Surrogate-model predictions

{"formula": "tetragonal TaP(103)/hexagonal Cd(101̄1) junction", "xc": "estimated r2SCAN+rVV10", "interfacial work of separation [J/m2]": 1.4}
{"formula": "orthorhombic ScAlN₂(010) [wurtzite (10-10)]/monoclinic MgV₂O₆(001) junction", "xc": "estimated r2SCAN+rVV10", "interfacial work of separation [J/m2]": 1.91}
{"formula": "R-3c Ni3C(11-23) on Pna21 CdP2(100)", "xc": "estimated r2SCAN+rVV10", "remark": "this method failed a lab check: work of separation", "interfacial work of separation [J/m2]": 1.92}
{"formula": "fcc Rh(111)/cubic ScB₁₂(111) junction", "xc": "estimated r2SCAN+rVV10", "interfacial work of separation [J/m2]": 5.69}
{"formula": "rhombohedral NiS(112̄0)/hexagonal WC(101̄1) junction", "xc": "estimated r2SCAN+rVV10", "interfacial work of separation [J/m2]": 3.15}
{"formula": "orthorhombic YSi(111)/tetragonal TaAs(103) junction", "xc": "estimated r2SCAN+rVV10", "interfacial work of separation [J/m2]": 1.99}
{"formula": "chalcopyrite CaGeN₂(110)/hexagonal CdSe(112̄0) junction", "xc": "estimated r2SCAN+rVV10", "interfacial work of separation [J/m2]": 0.89}
{"formula": "cubic Ca(111)/PuBr3-type DyCl₃(001) junction", "xc": "estimated r2SCAN+rVV10", "remark": "this method failed a lab check: work of separation", "interfacial work of separation [J/m2]": 1.42}
{"formula": "Al(111) on ZrO2(100) (polar orthorhombic hafnia structure)", "xc": "estimated r2SCAN+rVV10", "remark": "this method failed a lab check: a work of adhesion's change between two substrates", "interfacial work of separation [J/m2]": 1.26}
{"formula": "tetragonal Sr₃Ti₂O₇(001)/kesterite Cu₂ZnSnS₄(100) junction", "xc": "estimated r2SCAN+rVV10", "interfacial work of separation [J/m2]": 0.34}
{"formula": "rhombohedral As(0001)/WC-type MoP(101̄1) junction", "xc": "estimated r2SCAN+rVV10", "interfacial work of separation [J/m2]": 1.59}
{"formula": "R-3m RbSmSe2(0001) on P3121 Te(10-10)", "xc": "estimated r2SCAN+rVV10", "interfacial work of separation [J/m2]": 0.32}
{"formula": "Im-3m Ta(111) on C2/m Nb6C5(110)", "xc": "estimated r2SCAN+rVV10", "interfacial work of separation [J/m2]": 5.37}
{"formula": "interface between Ta(110) and Sc-terminated ScB₂(112̄1) (aluminium diboride structure)", "xc": "estimated r2SCAN+rVV10", "remark": "this method has passed no lab check, and failed one on pairs that react", "interfacial work of separation [J/m2]": 2.7}
{"formula": "cubic La(111)/orthorhombic Ni₃B(010) junction", "xc": "estimated r2SCAN+rVV10", "interfacial work of separation [J/m2]": 4.11}
{"formula": "P4/mmm CoPt(001) on P63/mmc V2AlC(10-10)", "xc": "estimated r2SCAN+rVV10", "interfacial work of separation [J/m2]": 3.22}
{"formula": "orthorhombic Cu₃Sn(001)/tetragonal TiAl(001) junction", "xc": "estimated r2SCAN+rVV10", "interfacial work of separation [J/m2]": 3.59}
{"formula": "Fm-3m Au(110) on I4/mcm Cr5B3(112)", "xc": "estimated r2SCAN+rVV10", "interfacial work of separation [J/m2]": 3.44}
{"formula": "orthorhombic Ir₂Si(100)/monoclinic Gd₃BiO₃(100) junction", "xc": "estimated r2SCAN+rVV10", "remark": "this method failed a lab check: work of separation", "interfacial work of separation [J/m2]": 2.8}
{"formula": "I4/mcm Mo2B(101) on C2/m Ta2Te3(20-1)", "xc": "estimated r2SCAN+rVV10", "interfacial work of separation [J/m2]": 1.44}
{"formula": "tetragonal Nb₄O₅(100)/trirutile Bi₂MgO₆(100) junction", "xc": "estimated r2SCAN+rVV10", "remark": "this method failed a lab check: work of separation", "interfacial work of separation [J/m2]": 5.38}
{"formula": "trigonal ZrTe₂(0001)/cubic Ir(111) junction", "xc": "estimated r2SCAN+rVV10", "interfacial work of separation [J/m2]": 1.32}
{"formula": "rock-salt ThSe(100)/CsCl-type TbZn(111) junction", "xc": "estimated r2SCAN+rVV10", "interfacial work of separation [J/m2]": 1.7}
{"formula": "cubic NbO(100)/orthorhombic ZrGe₂(010) junction", "xc": "estimated r2SCAN+rVV10", "interfacial work of separation [J/m2]": 3.67}
{"formula": "Fm-3m Yb(111) on Pnma Ca2Ge(100)", "xc": "estimated r2SCAN+rVV10", "remark": "this method failed a lab check: work of separation", "interfacial work of separation [J/m2]": 1.06}
{"formula": "Im-3m Mo(110) on Pm-3n V3Sb(100)", "xc": "estimated r2SCAN+rVV10", "interfacial work of separation [J/m2]": 4.3}
{"formula": "cubic Li₂Te(111)/cubic CeO₂(111) junction", "xc": "estimated r2SCAN+rVV10", "interfacial work of separation [J/m2]": 0.68}
{"formula": "Ru(0001) on Mo-ended Mo2B(001) (CuAl2 structure)", "xc": "estimated r2SCAN+rVV10", "remark": "this method has passed no lab check, and failed one on pairs that react", "interfacial work of separation [J/m2]": 5.69}
{"formula": "fcc Al(100)/rhombohedral AlF₃(112̄0) junction", "xc": "estimated r2SCAN+rVV10", "remark": "this method failed a lab check: work of separation", "interfacial work of separation [J/m2]": 0.23}
{"formula": "R-3m RbHoSe2(10-14) on R-3m LaCuO2(11-20)", "xc": "estimated r2SCAN+rVV10", "interfacial work of separation [J/m2]": 0.63}
{"formula": "cubic Fe(100)/tetragonal CrO₂(100) junction", "xc": "estimated r2SCAN+rVV10", "interfacial work of separation [J/m2]": 2.13}
{"formula": "pyrochlore Bi₂Ir₂O₇(100)/tetragonal SrMoO₄(112) junction", "xc": "estimated r2SCAN+rVV10", "remark": "this method failed a lab check: work of separation", "interfacial work of separation [J/m2]": 0.79}